{"compound": "rhombohedral scandium sesquitelluride (Sc2Te3)", "space_group": "R-3m", "system": "migration of the Te vacancy, ion charge: -2, path: the easiest", "method": "ML-HSE06 on a learned potential's paths", "migration energy [eV]": 1.45}
{"compound": "NaErSe2", "space_group": "R-3m", "system": "Na migration by the vacancy mechanism, charge: 2, path: the easiest", "method": "ML-r2SCAN+rVV10 on a learned potential's paths", "migration energy [eV]": 1.02}
{"compound": "rhombohedral NaCo3Al6Si6O21(BO3)3F", "space_group": "R3m", "system": "migration of the F vacancy, ion charge: -1, path: the easiest", "method": "ML-HSE06 on a learned potential's paths", "migration energy [eV]": 4.83}
{"compound": "rhombohedral dibarium nitride (Ba2N)", "space_group": "R-3m", "system": "migration of the Ba vacancy, path: the easiest", "method": "ML-r2SCAN+rVV10 on a learned potential's paths", "migration energy [eV]": 0.57}
{"compound": "La3In8Pt15", "space_group": "C2/m", "system": "In migration by the interstitial mechanism, path: the easiest", "method": "ML-r2SCAN on a learned potential's paths", "migration energy [eV]": 0.68}
{"compound": "SrTiO3", "space_group": "Pnma", "system": "Sr migration by the vacancy mechanism, charge: 2, path: the easiest", "method": "ML-r2SCAN on a learned potential's paths", "migration energy [eV]": 3.67}
{"compound": "r-TiAl2", "system": "migration of the Al vacancy, path: the easiest", "method": "ML-r2SCAN on a learned potential's paths", "migration energy [eV]": 0.74}
{"compound": "LaInO3", "space_group": "P63/mmc", "system": "La migration by the interstitial mechanism, charge: 2, path: the easiest", "method": "ML-HSE06 on a learned potential's paths", "migration energy [eV]": 1.25}
{"compound": "Cu2WO6", "space_group": "P-1", "system": "O migration by the vacancy mechanism, charge: -2, path: the easiest", "method": "ML-r2SCAN on a learned potential's paths", "migration energy [eV]": 0.84}
{"compound": "rhombohedral BeInGaO4", "space_group": "R3m", "system": "migration of the Be vacancy, ion charge: 2, path: the easiest", "method": "ML-r2SCAN on a learned potential's paths", "migration energy [eV]": 2.15}
{"compound": "Ag2TiO3", "space_group": "P63", "system": "O migration by the vacancy mechanism, charge: -2, path: the easiest", "method": "ML-r2SCAN on a learned potential's paths", "migration energy [eV]": 0.61}
{"compound": "cubic Be3ZnTe4", "space_group": "P-43m", "system": "interstitial Te diffusion, path: the easiest", "method": "ML-r2SCAN+rVV10 on a learned potential's paths", "migration energy [eV]": 0.16}
{"compound": "tetragonal CdAl2SnSb4", "space_group": "I-4", "system": "interstitial Sn diffusion, ion charge: 3, path: the easiest", "method": "ML-HSE06 on a learned potential's paths", "migration energy [eV]": 0.65}
{"compound": "Y2PtZrO6", "space_group": "Cm", "system": "Y migration by the vacancy mechanism, charge: 3, path: the easiest", "method": "ML-r2SCAN on a learned potential's paths", "migration energy [eV]": 2.57}
{"compound": "monoclinic Sb2SeS2", "space_group": "P2/m", "system": "migration of the Sb vacancy, ion charge: 3, path: the easiest", "method": "ML-HSE06 on a learned potential's paths", "migration energy [eV]": 0.66}
{"compound": "tetragonal Pb3Al2O6", "space_group": "I4/mmm", "system": "migration of the Pb vacancy, ion charge: 2, path: the easiest", "method": "ML-HSE06 on a learned potential's paths", "migration energy [eV]": 1.72}
{"compound": "monoclinic Ni4Mo2Al3C3", "space_group": "C2/c", "system": "migration of the Al vacancy, path: the easiest", "method": "ML-r2SCAN on a learned potential's paths", "migration energy [eV]": 0.88}
{"compound": "Ga3AsS3", "space_group": "R3m", "system": "S migration by the interstitial mechanism, path: the easiest", "method": "ML-r2SCAN+rVV10 on a learned potential's paths", "migration energy [eV]": 0.53}
{"compound": "CdZn4Se5", "space_group": "R3m", "system": "Zn migration by the interstitial mechanism, charge: 2, path: the easiest", "method": "ML-r2SCAN on a learned potential's paths", "migration energy [eV]": 0.71}
{"compound": "orthorhombic KGdCuO3", "space_group": "Immm", "system": "migration of the O vacancy, ion charge: -2, path: the easiest", "method": "ML-r2SCAN on a learned potential's paths", "migration energy [eV]": 0.86}
{"compound": "tetragonal RbInBr2", "space_group": "P4/mmm", "system": "interstitial In diffusion, ion charge: 1, path: the easiest", "method": "ML-r2SCAN+rVV10 on a learned potential's paths", "migration energy [eV]": 0.17}
{"compound": "hexagonal cadmium(II) telluride (CdTe)", "space_group": "P63mc", "system": "migration of the Cd vacancy, ion charge: 2, path: the easiest", "method": "ML-r2SCAN+rVV10 on a learned potential's paths", "migration energy [eV]": 0.86}
{"compound": "monoclinic thulium orthoniobate (TmNbO4)", "space_group": "P2/c", "system": "migration of the Tm vacancy, ion charge: 3, path: the easiest", "method": "ML-r2SCAN on a learned potential's paths", "migration energy [eV]": 2.74}
{"compound": "trigonal ZrAl4C4", "space_group": "P-3m1", "system": "interstitial Al diffusion, path: the easiest", "method": "ML-r2SCAN on a learned potential's paths", "migration energy [eV]": 1.20}
{"compound": "tetragonal Sr5Sb3F", "space_group": "I4/mcm", "system": "interstitial Sr diffusion, ion charge: 2, path: the easiest", "method": "ML-r2SCAN+rVV10 on a learned potential's paths", "migration energy [eV]": 0.23}
{"compound": "tetragonal silver selenogallate (AgGaSe2)", "space_group": "I-42d", "system": "migration of the Ag vacancy, ion charge: 1, path: the easiest", "method": "ML-r2SCAN+rVV10 on a learned potential's paths", "migration energy [eV]": 0.46}
{"compound": "orthorhombic stannous sulfide (SnS)", "space_group": "Pnma", "system": "migration of the S vacancy, ion charge: -2, path: the easiest", "method": "ML-HSE06 on a learned potential's paths", "migration energy [eV]": 0.63}
{"compound": "chalcopyrite silver aluminum ditelluride", "system": "interstitial Ag diffusion, ion charge: 1, path: the easiest", "method": "ML-r2SCAN+rVV10 on a learned potential's paths", "migration energy [eV]": 0.10}
{"compound": "tetragonal Zr3TiMn2", "space_group": "P4mm", "system": "migration of the Zr vacancy, path: the easiest", "method": "ML-r2SCAN on a learned potential's paths", "migration energy [eV]": 0.58}
{"compound": "YAP (yttrium monoaluminate)", "system": "migration of the Y vacancy, ion charge: 3, path: the easiest", "method": "ML-r2SCAN on a learned potential's paths", "migration energy [eV]": 4.15}
{"compound": "Zr5Si", "space_group": "Cmmm", "system": "Si migration by the vacancy mechanism, path: the easiest", "method": "ML-r2SCAN on a learned potential's paths", "migration energy [eV]": 1.63}
{"compound": "tetragonal lutetium vanadate (LuVO4)", "space_group": "I41/amd", "system": "migration of the Lu vacancy, ion charge: 3, path: the easiest", "method": "ML-r2SCAN on a learned potential's paths", "migration energy [eV]": 2.42}